interface between Pt₃Os and a-Al₂O₃ by ML-r2SCAN (remark: a learned potential made the glass; this method failed a lab check) => effective work function 5.19 eV